Machine-learning estimates, not calculations

With ML-predicted HSE06, we obtain for the 1NN complex of N substituting for O with a single P atom replacing O in monoclinic HfO2 (P21/c) (remark: shallow levels aren't counted) an energy of the +2/0 transition below the conduction band bottom of 2.72 eV.